Estimates for ideal, clean interfaces

trinickel diselenide (10-11) (R32) deposited on diniobium carbide (100) (Pnma); ML-r2SCAN+rVV10; ideal work of separation: 2.72 J m-2
copper disulfide (110) (Pa-3) deposited on ThRh3 (110) (Pm-3m); ML-r2SCAN+rVV10; ideal work of separation: 3.26 J m-2
TmAu (110) (Pm-3m) deposited on NbGa3 (101) (I4/mmm); ML-r2SCAN+rVV10; ideal work of separation: 2.6 J m-2
calcium (111)/Zr-ended strontium zirconate (010) (orthorhombic perovskite type); ML-r2SCAN+rVV10 (remark: this method failed a lab check: a work of adhesion's change between two substrates); ideal work of separation: 1.2 J m-2
cesium hexachloroplumbate(IV) (111) (Fm-3m) deposited on antimony telluride (0001) (R-3m); ML-r2SCAN+rVV10; ideal work of separation: 0.24 J m-2
aluminum (001)/iridium monosilicide (011) (MnP type); ML-r2SCAN+rVV10 (remark: this method has passed no lab check, and failed one on pairs that react); ideal work of separation: 2.7 J m-2
tungsten diselenide (0001) (P63/mmc) deposited on rubidium selenide (111) (Fm-3m); ML-r2SCAN+rVV10; ideal work of separation: 0.24 J m-2
Fm-3m Pt(111) on Fm-3m Rb2Te(111); ML-r2SCAN+rVV10 (remark: this method failed a lab check: work of separation); ideal work of separation: 0.98 J m-2
R-3m B13C2(0001) on Fm-3m TbAs(100); ML-r2SCAN+rVV10; ideal work of separation: 2.05 J m-2
Ti5Se4 (110) (I4/m) deposited on zirconium ditelluride (0001) (P-3m1); ML-r2SCAN+rVV10; ideal work of separation: 0.52 J m-2
ditantalum silicide (112) (I4/mcm) deposited on FeNi (101) (P4/mmm); ML-r2SCAN+rVV10; ideal work of separation: 4.37 J m-2
barium (110)/tantalum carbide (110) (rock salt type); ML-r2SCAN+rVV10 (remark: this method has passed no lab check, and failed one on pairs that react); ideal work of separation: 2.56 J m-2
tantalum (110) (Im-3m) deposited on strontium orthovanadate (01-12) (R-3m); ML-r2SCAN+rVV10 (remark: this method failed a lab check: work of separation); ideal work of separation: 1.36 J m-2
P6/mmm YSi2(10-10) on P-3m1 TiS2(0001); ML-r2SCAN+rVV10 (remark: this method failed a lab check: work of separation); ideal work of separation: 0.57 J m-2
cesium zirconium chloride (100) (Fm-3m) deposited on tantalum oxynitride (100) (P21/c); ML-r2SCAN+rVV10; ideal work of separation: 0.28 J m-2
bismuth iridate (111) (Fd-3m) deposited on CaIr2P2 (10-10) (P3221); ML-r2SCAN+rVV10 (remark: this method failed a lab check: work of separation); ideal work of separation: 2.03 J m-2
niobium diarsenide (20-1) (C2/m) deposited on BaMg2Bi2 (0001) (P-3m1); ML-r2SCAN+rVV10 (remark: this method failed a lab check: work of separation); ideal work of separation: 1.08 J m-2
Fdd2 Y3Ge5(010) on Im-3m V(100); ML-r2SCAN+rVV10; ideal work of separation: 2.91 J m-2
P6322 Ni3N(0001) on P6/mmm NbB2(0001); ML-r2SCAN+rVV10; ideal work of separation: 5.42 J m-2
Ba2ZnN2 (001) (I4/mmm) deposited on lanthanum oxyselenide (01-11) (P-3m1); ML-r2SCAN+rVV10; ideal work of separation: 0.81 J m-2
Ta5N6 (0001) (P63/mcm) deposited on YMg (111) (Pm-3m); ML-r2SCAN+rVV10; ideal work of separation: 3.68 J m-2
LiPb (10-11) (R-3m) deposited on boron nitride (110) (F-43m); ML-r2SCAN+rVV10 (remark: this method failed a lab check: work of separation); ideal work of separation: 1.1 J m-2
SmSF (001) (P4/nmm) deposited on bismuth oxyiodide (001) (P4/nmm); ML-r2SCAN+rVV10; ideal work of separation: 0.39 J m-2
indium monotelluride (111) (Fm-3m) deposited on nickel carbide (01-12) (R-3c); ML-r2SCAN+rVV10; ideal work of separation: 2.55 J m-2